Compound	Theory	Remark	per-atom formation energy [eV atom⁻¹]
non-crystalline Fe–Ta–P (69 at.% Fe, 15 at.% Ta and 16 at.% P)	ML-DFT-r2SCAN	a learned potential made the glass	-0.09
amorphous Ge34Ag22Te31S13	ML-r2SCAN+rVV10	a learned potential made the glass	0.00
amorphous Si78Hf19Er3 oxynitride with 35% N	ML-r2SCAN+rVV10	a learned potential made the glass	-2.37
glassy Ge–Si–Te–Se (39 at.% Ge, 9 at.% Si, 47 at.% Te and 5 at.% Se)	ML-r2SCAN+rVV10	a learned potential made the glass	0.04
glassy TaLiZrOx (Ta:Li:Zr = 64:28:8)	ML-r2SCAN+rVV10	a learned potential made the glass	-2.99
glassy TeBiTiOx (Te:Bi:Ti = 66:29:5)	ML-r2SCAN+rVV10	a learned potential made the glass	-1.28
amorphous C39H35Si13N13 at 1.893 g/cm³	ML-r2SCAN+rVV10	a learned potential made the glass	-0.08
amorphous In79Y17W4 oxynitride with 35% N	ML-r2SCAN+rVV10	a learned potential made the glass	-1.58